Surrogate-model predictions for real and hypothetical materials (not calculations)

[ML-DFT (r2SCAN)] Ti2NaB10Te2As5 (C2/m): formation enthalpy = -0.42 eV atom⁻¹
[ML-DFT (r2SCAN)] Sn2TaBa2Te2 (C2/m): estimated energy gap = 0.00 eV
[ML-hybrid DFT (HSE06)] Au3Rb2Fr (P4/mmm), S_{Fr} defect (remark: further charges may be stable): (1+/0) defect level above the top of the valence band = 0.32 eV
[ML-DFT (r2SCAN)] Rh14Ir2Mg13Y5 (P4/mmm): incompressibility = 114 GPa
[ML-DFT (r2SCAN)] MoAl5 on GaSb(001): interfacial energy = 1.16 J/m²
[ML-r2SCAN+rVV10 with HSE06 band edges] Mg2TeSe (I-42d), P_{Se} defect (remark: further charges may be stable): (0/1-) defect level above the top of the valence band = 1.06 eV
[ML-HSE06 on a learned potential's paths] AgAlSe2 (I-42d), Ag migration by the interstitial mechanism, charge: 1, path: the easiest: migration barrier = 0.05 eV
[ML-r2SCAN+rVV10] LaNd6ScO12 (Pmm2): shear modulus = 55 GPa
[ML-r2SCAN, quasi-harmonic to first order] ZnIr2Os2Ti2Si (R-3m): mean linear thermal expansion coefficient at 300 K from r2SCAN = 6.8 ppm/°C
[ML-r2SCAN+rVV10] Sb (R-3m), dilute Ru solute: solution energy relative to the elemental solute = 1.32 eV
[ML-r2SCAN+U] MnCaTeO6 (P312): effective mass of holes = 7.5 m₀
[ML-hybrid DFT (HSE06)] Sn3Ga2V3Al2F18 (Pna2_1): estimated energy gap = 2.55 eV
[ML-DFT (r2SCAN)] Zr4Sb3O2 (P4/mmm): shear modulus = 39.1 GPa
[ML-DFT (r2SCAN)] AgMg7Eu3BaAs8 (Cmc2_1): formation enthalpy = -1.07 eV atom⁻¹
[ML-DFT (r2SCAN)] PdBa4 (C2/c): incompressibility = 10.8 GPa
[ML-r2SCAN+U] TiAlB2O6 (C2/c): shear modulus = 127 GPa